Machine-learning estimates for possibly hypothetical materials.

cubic ScNiSb(110) on a cubic CdTe(110) substrate
functional: ML-r²SCAN+rVV10
remark: this method failed a lab check
work of separation per unit area: 1.60 J/m^2

I4/mcm FeSn2(100) on I41/a CaWO4(001)
functional: ML-r²SCAN+rVV10
remark: this method failed a lab check
work of separation per unit area: 0.47 J/m^2

tetragonal Zr2Ni(110) on a monoclinic La2SiO5(010) substrate
functional: ML-r²SCAN+rVV10
remark: this method failed a lab check
work of separation per unit area: 1.65 J/m^2

orthorhombic InBr(110) on a cubic Nb(110) substrate
functional: ML-r²SCAN+rVV10
remark: this method failed a lab check
work of separation per unit area: 1.80 J/m^2

tetragonal Ca4As2O(001) on a cubic HfO2(111) substrate
functional: ML-r²SCAN+rVV10
remark: this method failed a lab check
work of separation per unit area: 0.76 J/m^2

R3m GeTe(11-20) on R-3m LiPb(01-12)
functional: ML-r²SCAN+rVV10
remark: this method failed a lab check
work of separation per unit area: 0.77 J/m^2

orthorhombic Sr2PdO3(001) on a cubic Ca3SnO(110) substrate
functional: ML-r²SCAN+rVV10
remark: this method failed a lab check
work of separation per unit area: 1.05 J/m^2

P2/c ZnWO4(110) on R-3m CdCN2(01-12), fit 2
functional: ML-r²SCAN+rVV10
remark: this method failed a lab check
work of separation per unit area: 0.74 J/m^2